# Estimates from a network trained on simulations (not first-principles results)

Within ML-r2SCAN+rVV10, Zr(10-10) on BeSe(110) (remark: this method failed a lab check) is found to have a work of separation (WoS) of 1.77 J m⁻². GaSb/In0.75Al0.25As0.9375Sb0.0625 on In0.125Al0.875Sb(001) was studied in ML-HSE06 with spin–orbit coupling (remark: this method failed a lab check), where its CBM of In0.75Al0.25As0.9375Sb0.0625 relative to GaSb equals -0.51 eV. monoclinic In2PtV2 (C2/m, no. 12) was studied in ML-DFT (r2SCAN), where its E_f equals -0.28 eV per atom. Within ML-r2SCAN+rVV10 with HSE06 band edges, Ni(111) on HfGeO4(112) (scheelite structure) is found to have an electron barrier height of 2.89 eV. the Ti3Mn/a-HfO2 interface was studied in ML-DFT (r2SCAN) (remark: a learned potential made the glass; this method failed a lab check), where its effective work function (EWF) equals 3.54 eV. FeAl3Si2(110)/SrSe(100) was studied in ML-r2SCAN+rVV10 with HSE06 band edges (remark: this method failed a lab check), where its electron barrier height equals 0.82 eV. Within an ML model of a dielectric-dependent hybrid with spin–orbit coupling, the BiScO3/Ba0.5Pb0.5SnO3 heterojunction, strained to Ba0.5Sr0.5TiO3 (001) (remark: this method failed a lab check) is found to have a VBM of BiScO3 relative to Ba0.5Pb0.5SnO3 of 0.80 eV. Within ML-r2SCAN+rVV10 with HSE06 band edges, P-3m1 CaMg2N2(0001) on F-43m GaAs(111)B is found to have a VBM of CaMg2N2 relative to GaAs of -0.50 eV. Ca(110)/TlSbTe2(10-14), fit 3 was studied in ML-r2SCAN+rVV10 with HSE06 band edges (remark: this method failed a lab check), where its electron barrier height equals -0.22 eV. Within ML-r2SCAN+rVV10, trigonal Sr2Ho3Mg4InS12 (P-3m1, no. 164) (remark: without LO-TO splitting) is found to have an ω_max(Γ) of 390 1/cm. tetragonal In3ScO6 (I4_1/amd, no. 141) was studied in ML-hybrid DFT (HSE06), where its predicted Eg equals 3.08 eV. Mo3Ge(100) on SiSe2(010) was studied in ML-r2SCAN+rVV10 (remark: this method failed a lab check), where its work of separation (WoS) equals 1.54 J m⁻². Within ML-DFT (r2SCAN), amorphous 26.6Ta2O5·45.6TiO2·27.8TeO2 (remark: a learned potential made the glass) is found to have a zero-frequency dielectric constant of 22.3. the largely disordered LuNi/a-Al2O3 interface, with 2 O/nm² at the interface was studied in ML-DFT (r2SCAN) (remark: a learned potential made the glass), where its rigid work of separation equals 4.01 J m⁻². Within ML-DFT (r2SCAN), the (010) surface plane of orthorhombic LaAl (Cmcm, no. 63) is found to have a surface energy γ of 0.70 J m⁻². The (11-22) surface of BaHfZn4 (P6/mmm) was studied in an ML model of the study of adsorption in HSE06+D4 (starting from r2SCAN's structures), where its CO adsorption energy (HSE06+D4) equals -1.75 eV. La and Te on each other's sites in La7Te4 (P21212) (charge: 0) was studied in ML-DFT (r2SCAN), where its energy required to interchange two atoms on nearby lattice sites equals 2.51 eV. amorphous Si47Sc34La19 oxide was studied in an ML model of a learned potential, where its mass density (ρ) equals 3.69 g/cm3. A neutral O vacancy in Mg9Nb7O24 (R3) (O-rich) was studied in ML-DFT (r2SCAN), where its E_f equals 5.95 eV. tetragonal Ba5SbSi2 (I4/mcm, no. 140) was studied in ML-DFT (r2SCAN), where its modulus of rigidity (G) equals 17.3 GPa. Ba(110) on Mg-ended KMgF3(001) (cubic perovskite structure) was studied in ML-r2SCAN+rVV10 (remark: this method failed a lab check), where its interfacial cleavage energy equals 0.51 J m⁻². Sr2CaTe3 (P-3m1) was studied in ML-r2SCAN+rVV10 (remark: without LO-TO splitting), where its ω_max(Γ) equals 199 1/cm. amorphous Si85Mo15 oxynitride with 27% N was studied in ML-r2SCAN+rVV10 (remark: a learned potential made the glass), where its modulus of elasticity in tension equals 105 GPa. monoclinic Cr2Sn2AsPO12 (P2_1/c, no. 14) was studied in ML-hybrid DFT (HSE06), where its high-frequency dielectric constant ε∞ equals 4.61. The Zn_Mg defect in orthorhombic Cu2MgSiSe2S2 (Fmm2, no. 42) was studied in ML-r2SCAN with HSE06 band edges (remark: further charges may be stable), where its acceptor ionization energy (0/-) equals 2.35 eV. NiPtBr6 (P-31c) was studied in ML-r2SCAN+U+rVV10, where its hole effective mass mh* equals 3.4 m₀. Within ML-r2SCAN+rVV10, SiTeBr (C2/m) is found to have an effective mass of electrons of 0.46 m₀. Within ML-HSE06 with spin–orbit coupling, the InGaAs (In fraction 0.25)/InAsP (P fraction 0.5625) heterojunction, strained to GaAs (001) (remark: this method failed a lab check) is found to have a CBM of InAs0.4375P0.5625 relative to In0.25Ga0.75As of -0.09 eV. Within ML-HSE06 with spin–orbit coupling, the InGaAs (In fraction 0.8125)/GaAs heterojunction, strained to InP (001) (remark: this method failed a lab check) is found to have a VBM of In0.8125Ga0.1875As relative to GaAs of -0.07 eV. tetragonal Cs2PdI4 (P4/mmm, no. 123) was studied in ML-r2SCAN+rVV10, where its hole effective mass mh* equals 2.41 m₀. Within ML-DFT (r2SCAN), the TiZr/a-ZrO2 interface, with 2 O/nm² at the interface (remark: a learned potential made the glass) is found to have a rigid work of separation of 4.43 J m⁻². hexagonal NbN(10-10) on Pd13Te3(111) was studied in ML-r2SCAN+rVV10 (remark: this method failed a lab check), where its work of separation (WoS) equals 2.12 J m⁻².